Q: What does ML-r2SCAN+U give for hexagonal K3VF8 in #186?
A: The ε_inf is 2.4.

Task: estimate the ML-r2SCAN+rVV10 result for monoclinic GaGeS3(110) in #12 (from the bulk band edges).
Answer: VBM depth below vacuum 5.9 eV